Estimated by a model fitted to DFT

ML-estimated r²SCAN+rVV10 predicts that AlB₂(101̄2) on top of CdSiAs₂(101) (remark: this method failed a lab check: work of separation) has a W_sep of 0.91 J m-2.
ML-estimated r²SCAN+rVV10 predicts that Ta₂Te₃(201̄) on top of SrF₂(111) (remark: this method failed a lab check: work of separation) has a W_sep of 0.22 J m-2.
ML-estimated r²SCAN+rVV10 gives ErSb(100) on top of PrPt₂(100) a W_sep of 1.92 J m-2.
ML-estimated r²SCAN+rVV10 predicts that Fm-3m Ca(111) on P-6m2 ZrTe(10-10) has a W_sep of 1.33 J m-2.
ML-estimated r²SCAN+rVV10 gives Ni₂B(211) on top of Ru(0001) a W_sep of 4.83 J m-2.
ML-estimated r²SCAN+rVV10 predicts that In(110) on top of PtSi(011) has a W_sep of 1.63 J m-2.
ML-estimated r²SCAN+rVV10 gives Sc₅Si₃(0001) on top of hexagonal Si₃N₄(0001) (remark: this method failed a lab check: work of separation) a W_sep of 4.06 J m-2.
ML-estimated r²SCAN+rVV10 predicts that BP(100) on top of Ba₅Sb₄(100) has a W_sep of 1.57 J m-2.